AlMnGe(0 0 1) surface (space group C2) was studied in ML-RPBE, where its E$_{ads}$(O) from RPBE equals -0.69 eV.

La$_{3}$Si$_{3}$BSb$_{2}$ (space group C2/m) was studied in ML-r2SCAN, where its estimated band gap E$_{g}$ equals 0.00 eV.